# Values estimated by a neural network for possibly hypothetical materials (not calculations)

Task: estimate the ML-r²SCAN, from the Fermi surface result for Ni2SiP in Pbcm.
Answer: average plasma frequency 5.09 eV

Task: estimate the ML-r2SCAN result for Sr2Ru4InSn3 in P-4m2.
Answer: formation energy -0.23 eV/atom

Q: What does ML-HSE06+SOC give for the junction between Zn0.875Mg0.125Se0.9375Te0.0625 and aluminum arsenide, strained to GaAs (001) (remark: this method failed a lab check)?
A: The valence band offset of the first layer with respect to the second layer is -0.39 eV.

Q: What does an ML model of a dielectric-dependent hybrid+SOC give for the junction between barium stannate and BaxPb1−xHfO3 (x = 0.5), strained to PbHf0.75Sn0.25O3 (001) (remark: this method failed a lab check)?
A: The valence band offset of the first layer with respect to the second layer is -0.99 eV.

Q: What does ML-r2SCAN give for RhPb2 on CdTe(001)?
A: The energy per unit interface area is 0.39 J/m2.

Task: estimate the ML-r2SCAN result for Zn2CBO5 in P21/c (at 300 K).
Answer: k_L (no isotope scattering) 2.42 W/m-K

Task: estimate the ML-r2SCAN result for YMgZr3N5 in I222.
Answer: B_0 218 GPa

Q: What does ML-r2SCAN give for Zr2Ni3Ga5 in P-62c?
A: The formation energy is -0.58 eV/atom.